Estimated by a model fitted to DFT

When Co migration by the interstitial mechanism in ZrO2 (P21/c) (monoclinic, charge +3) is calculated with ML-estimated r²SCAN, the migration barrier is 3.44 eV.